| Formula | Functional | Interfacial dipole [eV] |
|---|---|---|
| ZnTe(100) [F$\bar{4}$3m] with a MgF$_{2}$(100) [P4$_{2}$/mnm] overlayer, fit 2 | ML-r2SCAN+rVV10 | -0.37 |
| Si(100) [Fd$\bar{3}$m] with a Lu$_{2}$WO$_{6}$(001) [P2/c] overlayer, fit 2 | ML-r2SCAN+rVV10 | -1.19 |
| R-3m RbTbSe2(10-14) on P-3m1 CaCd2As2(0001) | ML-r2SCAN+rVV10 | -0.78 |
| Bi$_{2}$O$_{2}$Se(101) [I4/mmm] with a HfN(100) [Fm$\bar{3}$m] overlayer | ML-r2SCAN+rVV10 | -0.92 |
| P42/nmc Zn3P2(100) on R-3 CaSnO3(10-14) | ML-r2SCAN+rVV10 | 0.74 |
| ZnS(0001)A [P6$_{3}$mc] [4H polytype] with a Sn(100) [I4$_{1}$/amd] overlayer | ML-r2SCAN+rVV10 | -0.86 |
| Fm-3m Cu(111) on Fm-3m K2S(111) | ML-r2SCAN+rVV10 | 2.44 |
| LaInO$_{3}$(001) [Pnma] with a CaBr$_{2}$(010) [Pnnm] overlayer, fit 2 | ML-r2SCAN+rVV10 | 1.61 |
| Fm-3m Ag(111) on R-3c BaCO3(10-11) | ML-r2SCAN+rVV10 | 1.36 |
| CaSnF$_{6}$(11$\bar{2}$0) [R$\bar{3}$] with a NbIr(110) [P4/mmm] overlayer | ML-r2SCAN+rVV10 | -0.29 |
| F-43m GaP(100) on P-4m2 Ga2AsP(100) [zincblende (110)] | ML-r2SCAN+rVV10 | 0.13 |
| P6/mmm NdGa2(10-11) on F-43m GaN(110) | ML-r2SCAN+rVV10 | -0.57 |
| BaNb$_{2}$O$_{6}$(010) [C222$_{1}$] with a KI(100) [Fm$\bar{3}$m] overlayer | ML-r2SCAN+rVV10 | -0.21 |
| TiO$_{2}$(110) [P4$_{2}$/mnm] with a Ni$_{3}$S$_{2}$(10$\bar{1}$1) [R32] overlayer, fit 3 | ML-r2SCAN+rVV10 | -0.47 |
| WSe$_{2}$(0001) [P6$_{3}$/mmc] with a ZnGeN$_{2}$(100) [Pna2$_{1}$] overlayer | ML-r2SCAN+rVV10 | 0.39 |
| C2/m Al2O3(100) on F-43m ZnTe(100) | ML-r2SCAN+rVV10 | -0.90 |
| AgInSe$_{2}$(110) [I$\bar{4}$2d] with a CaZrO$_{3}$(010) [Pnma] overlayer | ML-r2SCAN+rVV10 | -1.25 |
| AlGa$_{3}$N$_{4}$(010) [Cm] [wurtzite (11-20)] with a Pr$_{2}$O$_{2}$S(01$\bar{1}$1) [P$\bar{3}$m1] overlayer | ML-r2SCAN+rVV10 | -1.06 |
| Sr$_{2}$Ge(001) [Pnma] with a PbS(100) [Fm$\bar{3}$m] overlayer | ML-r2SCAN+rVV10 | 1.14 |
| Cmcm ZrSi2(001) on Pnnm RuP2(010) | ML-r2SCAN+rVV10 | -0.57 |
| Cu$_{2}$MgSiSe$_{4}$(010) [Pmn2$_{1}$] with a PbTe(110) [Fm$\bar{3}$m] overlayer | ML-r2SCAN+rVV10 | -0.36 |
| As$_{2}$Te$_{3}$(001) [C2/m] with a RbBr(100) [Fm$\bar{3}$m] overlayer | ML-r2SCAN+rVV10 | -0.40 |
| R-3c Al2O3(0001) on Fm-3m LiI(110), fit 2 | ML-r2SCAN+rVV10 | -0.99 |
| Si$_{2}$CN$_{4}$(100) [Aea2] with a ZrPtGe(001) [Pnma] overlayer | ML-r2SCAN+rVV10 | -0.60 |